Estimated by a model fitted to DFT

crystal & theory & remark & work of separation [J/m²] \\
\hline
P42/mnm ZnF2(100) on Fm-3m PbTe(100) & surrogate r2SCAN+rVV10 & - & 0.48 \\
Im-3m W(110) on P63/mmc RhTe(10-11) & surrogate r2SCAN+rVV10 & - & 3.76 \\
Ta2Te3(20-1) (C2/m) deposited on Cr3C2(101) (Pnma) & surrogate r2SCAN+rVV10 & - & 0.96 \\
P63mc PbI2(0001) [4H polytype] on F-43m GaAs(111)A & surrogate r2SCAN+rVV10 & - & 0.24 \\
PtCoO2(11-20) (R-3m) deposited on ZrRh3(110) (Pm-3m) & surrogate r2SCAN+rVV10 & - & 3.2 \\
Pnma Ir2Si(001) on R-3m CaCN2(11-20) & surrogate r2SCAN+rVV10 & this method failed a lab check: work of separation & 1.06 \\
TbHg(100) (Pm-3m) deposited on NdS(100) (Fm-3m) & surrogate r2SCAN+rVV10 & - & 1.92 \\
Mo(110) on TiO2(001) (brookite structure) & surrogate r2SCAN+rVV10 & this method failed a lab check: a work of adhesion's change between two substrates & 2.27 \\
AgAuF4(110) (I4/mcm) deposited on La2TiO5(001) (Pnma) & surrogate r2SCAN+rVV10 & - & 1.27 \\
Pt(111) (Fm-3m) deposited on CoAl(110) (Pm-3m) & surrogate r2SCAN+rVV10 & - & 4.54 \\
P-421c Pd4S(110) on Fm-3m Au(111) & surrogate r2SCAN+rVV10 & - & 2.65 \\
F-43m BP(111)A on R-3m Ca2Pt3O8(0001) & surrogate r2SCAN+rVV10 & - & 2.9 \\
LaSn3(110) (Pm-3m) deposited on Ca3WO6(10-1) (P21/c) & surrogate r2SCAN+rVV10 & this method failed a lab check: work of separation & 1.16 \\
HoHg(110) (Pm-3m) deposited on CsO(011) (Immm) & surrogate r2SCAN+rVV10 & this method failed a lab check: work of separation & 0.62 \\
Pm-3m ZrRh3(100) on Pm-3m HoTl(110) & surrogate r2SCAN+rVV10 & - & 3.93 \\
TaNi2(110) (I4/mmm) deposited on NiSb(10-10) (P63/mmc) & surrogate r2SCAN+rVV10 & - & 2.76 \\
Mo2C(010) (Pbcn) deposited on BaAl2O4(0001) (P6322) & surrogate r2SCAN+rVV10 & this method failed a lab check: work of separation & 2.18 \\
Ti5Si3(10-10) (P63/mcm) deposited on InGaSb2(100) (P-4m2) [zincblende (110)] & surrogate r2SCAN+rVV10 & this method failed a lab check: work of separation & 2.3 \\
HfMo2(110) (Fd-3m) deposited on Xe(111) (Fm-3m) & surrogate r2SCAN+rVV10 & this method failed a lab check: work of separation & 0.36 \\
Ni3Se2(01-12) (R32) deposited on ZrB12(110) (Fm-3m) & surrogate r2SCAN+rVV10 & - & 1.82 \\
Mg(0001) on W2C(111) (ζ-Fe2N structure) & surrogate r2SCAN+rVV10 & this method has passed no lab check, and failed one on pairs that react & 2.48 \\
NbPd3(101) (I4/mmm) deposited on InAs(110) (F-43m) & surrogate r2SCAN+rVV10 & this method failed a lab check: work of separation & 2.5 \\
P63/mmc ZrNi3(10-11) on I41/a CaMoO4(112) & surrogate r2SCAN+rVV10 & this method failed a lab check: work of separation & 1.72 \\
Ge2As2Te5(0001) (P-3m1) deposited on BeS(111)A (F-43m) & surrogate r2SCAN+rVV10 & - & 0.33 \\
NbTe2(20-1) (C2/m) deposited on HoRh(110) (Pm-3m) & surrogate r2SCAN+rVV10 & - & 1.57 \\
NiSi2(110) (Fm-3m) deposited on MoSi2(001) (I4/mmm) & surrogate r2SCAN+rVV10 & - & 2.28 \\
VB2(10-11) (P6/mmm) deposited on Os(0001) (P63/mmc) & surrogate r2SCAN+rVV10 & - & 4.35 \\
Fm-3m Ag(110) on I4/mcm CuAl2(101) & surrogate r2SCAN+rVV10 & - & 2.03 \\
PtS(101) (P42/mmc) deposited on Sr4P2O(001) (I4/mmm) & surrogate r2SCAN+rVV10 & - & 1.2 \\
P6/mmm HfB2(0001) on C2/m TaSb2(10-1) & surrogate r2SCAN+rVV10 & - & 2.77 \\
Hf3Ge2(100) (P4/mbm) deposited on NaF(100) (Fm-3m) & surrogate r2SCAN+rVV10 & this method failed a lab check: work of separation & 0.96 \\
Bi2Se3(0001) (R-3m) deposited on Y6WO12(10-11) (R-3) & surrogate r2SCAN+rVV10 & - & 0.55 \\